# Predictions of a model fitted to DFT for real and hypothetical materials (not first-principles results)

GaN channel with an a-Si0.9Ga0.1O1.95 dielectric
functional: ML-r²SCAN with hybrid band edges
remark: a learned potential made the glass; this method failed a lab check
conduction band offset (Si0.9Ga0.1O1.95 relative to GaN): 3.5 eV

Sc12Al2Ga2GeCO2 (R3)
functional: ML-r2SCAN
rigidity modulus: 63 GPa